ML-r²SCAN+rVV10 gives KLu2CuSe4 in Cmcm (at 300 K) a lattice thermal conductivity of 2.32 W/(m K).
ML-r2SCAN predicts that Ni2P2O7 in P21/c (at 300 K) has a lattice thermal conductivity of 3.7 W/(m K).
ML-r2SCAN gives monoclinic TmMoO4F in P21/c (at a temperature of 300 K) a lattice thermal conductivity of 2.79 W/(m K).
ML-r2SCAN predicts that orthorhombic CdZnS2 in Pna21 (at a temperature of 300 K) has a lattice thermal conductivity of 9.0 W/(m K).